Surrogate-model predictions

1. Ta2C(10-10)/RbHoS2(0001) interface: ML-estimated r2SCAN+rVV10 (remark: this method failed a lab check: work of separation) ideal work of separation (W_sep) 0.4 J m⁻²
2. Pm-3m ZrRu(110) on Fm-3m ScB12(110): ML-estimated r2SCAN+rVV10 ideal work of separation (W_sep) 4.4 J m⁻²